formula  symmetry  theory  modulus of rigidity [GPa]
Cu4Ni6B3P9Ru2  Cm  ML-r²SCAN  71
Gd2MgGeC  #123  ML-r²SCAN  69
Dy3Ni2B2N3  #139  ML-r²SCAN  118
CsThAsTe  #160  ML-r2SCAN+rVV10  21.1
ZrTaVO6  P42nm  ML-r²SCAN  94
SrAg4Sb2 (strontium silver antimonide)  #166  ML-r2SCAN+rVV10  14.4
Mg6Co2O9  P-31m  ML-r2SCAN+U  126
Bi4MnFe2GaO12  #14  ML-r²SCAN  65
intermetallic YPd4Zr4  #139  ML-r²SCAN  40.0
CZr3Se6  #148  ML-r²SCAN  21.9
intermetallic La3CrSc  #62  ML-r2SCAN+rVV10  17.2
intermetallic Cu5Sn  #216  ML-r²SCAN  39.4
Zr2MnGa2GeO9  Pbam  ML-r²SCAN  72
Nb2Cu2In  P42/mnm  ML-r²SCAN  74
NaYCoO3 (sodium yttrium cobalt oxide)  #12  ML-r²SCAN  60
intermetallic Y3Pd2Au  #65  ML-r²SCAN  32.2
intermetallic In5Zn  #193  ML-r²SCAN  6.6
Ti8Mo2AsSeN4  #6  ML-r²SCAN  113
Pd5InS2 (palladium indium sulfide)  #139  ML-r²SCAN  24.9
Mo3VO6  R32  ML-r2SCAN+U+rVV10  69
BaAgCuSiSe4  #82  ML-r²SCAN  17.8
C14H4N2O8Be2  #15  ML-r2SCAN+rVV10  9.9
CsBe2H2F3  #10  ML-r²SCAN  14.5
intermetallic MnPdCuAu  #119  ML-r²SCAN  55